Values estimated by a neural network for materials that may not exist (not first-principles results).

ML-DFT (r2SCAN) predicts that FeB4 on AlGaN2(10-10) has an interfacial energy of 2.22 J m-2.
ML-DFT (r2SCAN) gives ScB12/InAlAs2(110) an interfacial energy of 1.67 J m-2.
ML-DFT (r2SCAN) gives HfPd3/Si(111), with S segregation an interfacial energy of 0.63 J m-2.
ML-DFT (r2SCAN) gives CoSi on GaP(110) an interfacial energy of 1.82 J m-2.